# Machine-learning estimates for known or invented materials

We ran ML-r²SCAN on CuNi4Ti5 (P4/mmm) and found that its imaginary part of the interband dielectric function at 0.75 eV is 49.

When In5Pd2Sb (I4/mcm) is calculated with ML-r²SCAN, the imaginary part of the interband dielectric function at 0.75 eV is 84.

When NdTmBeAlSi2 (Cmcm) is calculated with ML-r²SCAN, the imaginary part of the interband dielectric function at 0.75 eV is 25.

We ran ML-r²SCAN on Sn7Ru2Ca3 (Cmmm) and found that its imaginary part of the interband dielectric function at 0.75 eV is 45.

We ran ML-r²SCAN on Ni3Ca2 (Fdd2) and found that its imaginary part of the interband dielectric function at 0.75 eV is 47.

When AuPtSn2Zn2 (Cm) is calculated with ML-r²SCAN, the imaginary part of the interband dielectric function at 0.75 eV is 56.

When HfZr3Mn8 (R3m) is calculated with ML-r²SCAN, the imaginary part of the interband dielectric function at 0.75 eV is 39.

We ran ML-r²SCAN on Al2Co8Sb (C2/m) and found that its imaginary part of the interband dielectric function at 0.75 eV is 38.

We ran ML-r²SCAN on GaLa2Ge7 (P4mm) and found that its imaginary part of the interband dielectric function at 0.75 eV is 57.

We ran ML-r²SCAN on Al5AgPtSr (Imm2) and found that its imaginary part of the interband dielectric function at 0.75 eV is 31.

When AgBa2Ge7 (P-4m2) is calculated with ML-r²SCAN, the imaginary part of the interband dielectric function at 0.75 eV is 36.

When PdZn3AlCaBa3 (Cmmm) is calculated with ML-r²SCAN, the imaginary part of the interband dielectric function at 0.75 eV is 41.